ML-r2SCAN+rVV10 gives C14H8ClCuBr5O4 (Cc, #9) a bulk modulus of 14.0 GPa. ML-r2SCAN+rVV10 gives Zn5CN2 (P3, #143) a formation energy of -0.03 eV per atom.